Estimated by a model fitted to DFT

Within ML-estimated HSE06, the F_O-Se_O pair in monoclinic HfO2 in P21/c (remark: shallow levels aren't counted) is found to have a transition level above valence band (+1/-1) of 5.29 eV.